# Approximate values from a learned model for materials that may not exist (not simulated directly)

compound	space group	theory	remark	result
NbLaBaO<sub>5</sub>	P3, #143	ML-r²SCAN	-	mean electron effective mass 2.5 m_e
amorphous Zr68Mo32 oxynitride with 41% N	-	ML-r²SCAN	a learned potential made the glass	static dielectric constant 27